# Neural-network predictions for materials that may not exist (not simulated directly)

amorphous barium oxide/Ga$_{2}$AsSb insulator-semiconductor interface / ML-r2SCAN with hybrid band edges (remark: a learned potential made the glass; this method failed a lab check) / ΔE$_{c}$ (insulator relative to the semiconductor): 1.42 eV
Ca2MnGe4Ir7 (P42/mnm), (201) surface / ML-r2SCAN / electron work function: 4.20 eV
Sr2SiSe4 (Pnma), Si on Se's site / ML-HSE06 (remark: further charges may be stable) / (0/1−) thermodynamic transition level above the valence band edge: 2.32 eV
HoMg(100)/LaRh(010) stack / ML-r2SCAN+rVV10 (remark: this method failed a lab check) / work per unit area to separate the interface into two free surfaces: 1.87 J m-2
Sr2CaH6 (Pnma) / ML-r2SCAN (remark: without LO-TO splitting) / highest optical phonon frequency at Γ: 1194 cm⁻¹
orthorhombic Ba$_{4}$GeSiS$_{8}$ (Pmc2$_{1}$, no. 26), 300 K / ML-r2SCAN+rVV10 / phonon thermal conductivity of the isotopically pure crystal: 1.06 W/mK
LaOS(201)/magnesium silicon arsenide (101) heterostructure / ML-r2SCAN+rVV10 with HSE06 band edges / valence band offset E$_{v}$(film) − E$_{v}$(substrate): -0.35 eV
Lu2ZrO5 (Cmc21), (010) surface, from the bulk band edges / ML-HSE06 / E$_{vac}$ − E$_{VBM}$: 8.11 eV
cadmium(0001) deposited on lithium metasilicate-structured lithium metasilicate (100) / ML-r2SCAN+rVV10 with HSE06 band edges / electron barrier height: 3.32 eV
CuAu(101) deposited on Sr-terminated orthorhombic perovskite-structured strontium hafnate (101) / ML-r2SCAN+rVV10 (remark: this method failed a lab check) / reversible work per unit area to separate the interface into two free surfaces: 0.97 J m-2
OsZr on top of amorphous silica / ML-r2SCAN (remark: a learned potential made the glass; this method failed a lab check) / Φ$_{m}$,eff: 3.59 eV
YBi2Cu2O4S2 (I4/mmm), (105) surface / ML-r2SCAN / electron work function: 4.96 eV
monoclinic Ca$_{5}$Hg$_{2}$O$_{12}$ (C2/m, no. 12), (11$\bar{2}$)-oriented surface / ML-r2SCAN / adsorption energy E$_{ads}$ of Cl at the r2SCAN level: -0.32 eV
rhombohedral Ge$_{4}$Se$_{3}$Te (R3m, no. 160), temperature: 300 / ML-r2SCAN+rVV10 / isotropic average of the lattice thermal conductivity tensor at 300 K without isotopic disorder (phonon Boltzmann equation, r2SCAN meta-GGA): 2.55 W/mK
tetragonal TaFe$_{4}$BP$_{4}$ (P4$_{2}$/mcm, no. 132) / ML-r2SCAN / intrinsic resistivity at 300 K: 48 micro-ohm cm
Sr$_{x}$Pb$_{1-x}$HfO$_{3}$ (x = 0.5)/calcium stannate heterojunction on LaScO$_{3}$(001) / an ML model of a dielectric-dependent hybrid+SOC (remark: this method failed a lab check) / valence band offset E$_{v}$(first layer) − E$_{v}$(second layer): 1.48 eV